ML estimates for real and hypothetical materials (not calculations)

ML-HSE06 with spin-orbit coupling gives Nb3OI4Cl3 in P3m1 a predicted band gap of 1.5 eV.
ML-r2SCAN predicts that Al₂O₇Si₂ in Fd-3m has a mean linear thermal expansion at 300 K of 7 ppm/K.
ML-r²SCAN+rVV10 with HSE06 band edges predicts that Pd₄Se(001)/orthorhombic Bi₂O₂Se(021) (remark: this method failed a lab check) has an electron barrier of -0.1 eV.
ML-r²SCAN+rVV10 with HSE06 band edges gives Cu(111) on SnO2(110) (rutile structure) an electron barrier of -0.1 eV.